Surrogate-model predictions

| compound | space group | case | method | E$_{b}$ (Fermi level at the host's own trapped hole's level, > 0 is attractive) [eV] |
|---|---|---|---|---|
| monoclinic hafnia | #14 | $\mathrm{Cr_{i}}$-$\mathrm{Mn_{i}}$ complex | ML-predicted HSE06 | -3.38 |